compound  symmetry  functional  effective mass (holes) [m₀]
Li4BiGaO6  C2  ML-r²SCAN  2.8
ordered Hg0.5Mg0.5Te  No. 62  ML-r²SCAN+rVV10  0.6
BaTi3Ga2Te9  Ama2  ML-r²SCAN+rVV10  1.6
IrRh2K3Se6  No. 15  ML-r²SCAN  1.7
CrTm3O6  No. 148  ML-r²SCAN+U  7
TaPtLaO6  No. 163  ML-r²SCAN  3.2
Li2PbZrSe4  P2/m  ML-r²SCAN  0.3
Li4BeP2  R-3m  ML-r²SCAN  0.7
Ca5Ti2N6  C2/c  ML-r²SCAN  2.2
InTiLa3Si2O12  No. 15  ML-r²SCAN+U  6
B9H6ClN  No. 14  ML-r²SCAN+rVV10  9
Ta3PuLi2O12  No. 14  ML-r²SCAN  4